amorphous Tb0.6Zr0.4O1.7 on a GaN substrate was studied in ML-r²SCAN with hybrid band edges (remark: a learned potential made the glass; this method failed a lab check; 4f levels left out), where its conduction band offset (Tb0.6Zr0.4O1.7 relative to GaN) equals 1.5 eV.
Within ML-HSE06 + SOC, the junction between In0.3125Ga0.6875Sb and AlSb on a (110) GaSb substrate (remark: this method failed a lab check) is found to have a conduction band offset (AlSb relative to In0.3125Ga0.6875Sb) of 0.5 eV.
Within ML-r2SCAN, non-crystalline Si0.57Al0.35Ti0.08Ox (remark: a learned potential made the glass) is found to have an energy of formation (E_form) of -3.0 eV per atom.
Within ML-r2SCAN, Ag5 Ba2 Ce1 S6 in #12 is found to have a predicted bandgap energy of 0.8 eV.
Au1 Co1 P1 in #189 was studied in ML-r2SCAN, where its plasma frequency equals 3.2 eV.
Ge vacancy in SnGe2O5 in P-3 was studied in ML-r²SCAN with HSE06 band edges (remark: further charges may be stable), where its (−/0) level relative to the valence band maximum equals 0.8 eV.
Within ML-r²SCAN+rVV10, a neutral vacancy on the selenium sublattice in P2 Pd1 Rb4 Se8 in #2 (Se-rich limit) is found to have a formation enthalpy of 1.1 eV.
β-Al0.75In0.5Ga0.75O3/β-Ga2O3 on β-Al0.75In0.25GaO3(010) was studied in an ML model of a dielectric-dependent hybrid + SOC (remark: this method failed a lab check), where its valence band offset (β-Al0.75In0.5Ga0.75O3 relative to β-Ga2O3) equals 0.1 eV.
Within ML-r²SCAN with HSE06 band edges, N on O's site in Ti4SnO10 in Cmmm (remark: further charges may be stable) is found to have a (0/+) level relative to the valence band maximum of 0.6 eV.
amorphous Si64Ta28Y8 oxynitride with 15% N was studied in an ML model of a learned potential, where its density ρ equals 4.1 g cm⁻³.
a film of Ti3B4(001) on ScNiSb(100) was studied in ML-r²SCAN+rVV10 with HSE06 band edges (remark: this method failed a lab check), where its Schottky barrier height for electrons equals 0.2 eV.
Within ML-r²SCAN+rVV10, Cu(111) on Ag3PO4(100) (remark: this method failed a lab check) is found to have a work per unit area to separate the interface into two free surfaces of 1.8 J m⁻².
La1 Lu3 in #194 was studied in ML-r2SCAN, where its predicted bandgap energy equals 0.0 eV.
The (100) surface of MgGa4 in I4/mmm was studied in ML-PBEsol, where its surface energy per unit area equals 0.6 J m⁻².
A dilute Mo solute in Sb in #166 was studied in ML-r²SCAN+rVV10, where its solution enthalpy referenced to the pure solute element equals 2.3 eV.
La3ZrCuPd10 in Pbcm was studied in ML-r2SCAN, where its plasma frequency equals 3.0 eV.